Estimates only: a machine-learned model predicted what each named method would give, and no value below is a calculation or measurement. Some random noise has been added.

The table lists the ML-estimated HSE06 pairing energy (isolated neutral defects minus neutral pair, positive if bound) for the first-neighbour pair formed by substitutional P and Zn at an interstitial site in Ge (Fd-3m) as 0.28 eV.
Entry for the first-neighbour pair formed by a substitutional Te atom and La substituting for Ge in Ge: ML-estimated HSE06 pair binding strength (energy by which the neutral pair lies below its separate neutral constituents) = 2.1 eV.
The ML-estimated HSE06 data give the pairing energy (isolated neutral defects minus neutral pair, positive if bound) for substitutional Hf on the Ge site paired with In at a site normally held by Ge at nearest-neighbour distance in SiGe (F-43m) as about 0.37 eV.
The ML-estimated HSE06 prediction for the stepwise interstitial binding energy of the H_i defect added to a vacant site bordered by three S in substitutional positions in Ge (remark: all defects neutral) is about 2.5 eV.
Estimated incremental binding energy (separate cluster and interstitial minus the combined complex, all neutral) for a complex of one vacancy and one In on adjoining lattice sites in Si (Fd-3m) with an interstitial Cr atom attached (ML-estimated HSE06): 2.25 eV.
ML-estimated HSE06 predicts the stepwise interstitial binding energy for an interstitial Mn atom held at a vacant site bordered by one S in substitutional positions in silicon (remark: all defects neutral) to be 3.20 eV.
We consider the Ba_Ge substitutional defect next to substitutional Ga on the Si site in SiGe, ordered as zinc blende (the real alloy is random), for which the ML-estimated HSE06 complex binding energy (sum of the two neutral formation energies minus that of the neutral pair) is about 0.45 eV.
ML-estimated HSE06 puts the defect binding energy (pair and separate parts all uncharged, positive means bound) for a pair of adjacent defects in germanium comprising one Zr atom in an interstitial position and an extra F atom between lattice sites at about 1.7 eV.
ML-estimated HSE06 binding energy (separated minus paired, all defects neutral) for Zr at an interstitial site and an interstitial Ti atom in adjacent positions in the germanium lattice: 0.9 eV.
With ML-estimated HSE06, the pair dissociation energy (energy needed to split the neutral pair into isolated neutral defects) for the Zr-on-Si substitution paired with one Pd atom in place of a host Si atom at nearest-neighbour distance in silicon is 1.99 eV.
In the ML-estimated HSE06 description of Ge containing the S_i defect attached to a single S3V defect, the neutral-interstitial binding energy is 1.6 eV.
For reference, the ML-estimated HSE06 defect-pair binding energy (all species neutral, positive for attraction) for an extra Hf atom between lattice sites and a single C atom replacing Ge on neighbouring sites in Ge (Fd-3m) is 1.4 eV.
The ML-estimated HSE06 result for the defect binding energy (pair and separate parts all uncharged, positive means bound) of SiGe, ordered as zinc blende (the real alloy is random) containing Ni on the Ge sublattice and the Sr_Ge substitutional defect as nearest neighbours is about 1.5 eV.
Density functional theory with ML-estimated HSE06 puts the binding energy (cost of moving the two defects far apart, all species neutral) for the nearest-neighbour configuration of Ta at a site normally held by Si and F on the Ge sublattice in SiGe, ordered as zinc blende (the real alloy is random) at 2.5 eV.
The ML-estimated HSE06 number for the defect-pair binding energy (all species neutral, positive for attraction) of a defect pair in SiGe with Pd on the Si sublattice next to one Au atom in an interstitial position is 1.4 eV.
In the case of a single B atom replacing Ge as a nearest neighbour of vanadium on the Si sublattice in SiGe (F-43m) (remark: all defects neutral), the defect-defect binding energy from ML-estimated HSE06 is about 1.7 eV.
The ML-estimated HSE06 data give the incremental interstitial binding energy for Si (Fd-3m) containing a single Li interstitial attached to the AsV complex (remark: all defects neutral) as about 1.9 eV.
System: the complex formed when the Cr_i defect joins the In4V cluster in germanium; functional: ML-estimated HSE06; interstitial binding energy (relative to the existing neutral cluster and a distant neutral interstitial, positive if bound): about 1.6 eV.
